Machine-learning estimates, not calculations

1. I41/amd YSi2(103) on P63/mmc Zn(0001): ML-predicted r2SCAN+rVV10 interface separation energy 1.23 J m⁻²
2. tetragonal YSi$_2$(001) on a Cs$_2$TeBr$_6$(100) substrate: ML-predicted r2SCAN+rVV10 (remark: this method failed a lab check: work of separation) interface separation energy 0.24 J m⁻²
3. Ba$_3$Nb$_2$O$_8$(01-12) on a SrZn$_2$As$_2$(10-11) substrate: ML-predicted r2SCAN+rVV10 interface separation energy 0.78 J m⁻²
4. Fm-3m Al(111) on Fm-3m HoS(100): ML-predicted r2SCAN+rVV10 interface separation energy 1.23 J m⁻²
5. CoAl(110) on an orthorhombic SrZrO$_3$(001) substrate: ML-predicted r2SCAN+rVV10 (remark: this method failed a lab check: work of separation) interface separation energy 1.57 J m⁻²
6. Hf$_3$Ge$_2$(100) on an Y$_2$BiO$_2$(101) substrate: ML-predicted r2SCAN+rVV10 interface separation energy 2.66 J m⁻²
7. Co$_2$FeAl(110) on a NaI(110) substrate: ML-predicted r2SCAN+rVV10 (remark: this method failed a lab check: work of separation) interface separation energy 0.58 J m⁻²
8. P4mm PbTiO3(100) on Fm-3m Rb2O(110): ML-predicted r2SCAN+rVV10 interface separation energy 1.65 J m⁻²
9. P6/mmm TaB2(0001) on I4/mmm Sr2TiO4(001): ML-predicted r2SCAN+rVV10 (remark: this method failed a lab check: work of separation) interface separation energy 1.37 J m⁻²
10. Au(100) on an IrGe$_4$(10-11) substrate: ML-predicted r2SCAN+rVV10 interface separation energy 1.93 J m⁻²
11. YAg(110) on a TiGa$_3$(001) substrate: ML-predicted r2SCAN+rVV10 interface separation energy 2.51 J m⁻²
12. P63/mmc Re(0001) on P-4m2 AlInP2(001) [zincblende (100)]: ML-predicted r2SCAN+rVV10 (remark: this method failed a lab check: work of separation) interface separation energy 2.54 J m⁻²
13. YIr$_2$(100) on a TiAl(110) substrate: ML-predicted r2SCAN+rVV10 interface separation energy 4.05 J m⁻²
14. interface between Os(0001) and MoB(112) (α-MoB type): ML-predicted r2SCAN+rVV10 (remark: this method has passed no lab check, and failed one on pairs that react) work of interfacial separation per unit area 5.32 J m⁻²
15. Cd(10-10) on a MgGeAs$_2$(100) substrate: ML-predicted r2SCAN+rVV10 (remark: this method failed a lab check: work of separation) interface separation energy 1.05 J m⁻²
16. TaAs$_2$(10-1) on a PdHg(101) substrate: ML-predicted r2SCAN+rVV10 interface separation energy 1.39 J m⁻²
17. FeAl$_3$Si$_2$(100) on a Sn(100) substrate: ML-predicted r2SCAN+rVV10 interface separation energy 1.28 J m⁻²
18. Cmcm ScSi(001) on Pmmn Ag3Sn(100): ML-predicted r2SCAN+rVV10 interface separation energy 1.78 J m⁻²
19. NbSe$_3$(10-1) on a cubic ZrO$_2$(110) substrate: ML-predicted r2SCAN+rVV10 (remark: this method failed a lab check: work of separation) interface separation energy 0.43 J m⁻²
20. InP(110) on a Cu$_2$CdSiTe$_4$(001) substrate: ML-predicted r2SCAN+rVV10 interface separation energy 0.56 J m⁻²
21. P-62m Pd2Si(11-21) on I-43d Th3P4(110): ML-predicted r2SCAN+rVV10 (remark: this method failed a lab check: work of separation) interface separation energy 1.85 J m⁻²
22. Pnma Pt2Ge3(100) on Cmcm ZrTe5(010): ML-predicted r2SCAN+rVV10 interface separation energy 0.82 J m⁻²
23. LiGa(111) on a Nb$_3$Sn(111) substrate: ML-predicted r2SCAN+rVV10 interface separation energy 2.58 J m⁻²
24. KrF$_2$(112) on a PbS(100) substrate: ML-predicted r2SCAN+rVV10 interface separation energy 1 J m⁻²
25. R-3m KLaTe2(10-14) on Fm-3m LiI(100): ML-predicted r2SCAN+rVV10 interface separation energy 0.28 J m⁻²
26. BiTi$_8$O$_7$(010) on a Mo(111) substrate: ML-predicted r2SCAN+rVV10 interface separation energy 2.78 J m⁻²
27. P-6m2 ZrTe(11-20) on Pm-3n V3Ge(111): ML-predicted r2SCAN+rVV10 interface separation energy 2.69 J m⁻²
28. Ra(110) on an AuSn(0001) substrate: ML-predicted r2SCAN+rVV10 interface separation energy 2.12 J m⁻²
29. Cu$_6$Sn$_5$(110) on an YB$_4$(110) substrate: ML-predicted r2SCAN+rVV10 interface separation energy 2.59 J m⁻²
30. Ti$_2$AlC(0001) on a TaAs(101) substrate: ML-predicted r2SCAN+rVV10 interface separation energy 3.96 J m⁻²
31. P63/mmc Nd(0001) on Immm V3B4(110): ML-predicted r2SCAN+rVV10 interface separation energy 3.36 J m⁻²
32. Fm-3m Au(111) on Pm-3n Mo3Si(100): ML-predicted r2SCAN+rVV10 interface separation energy 3.04 J m⁻²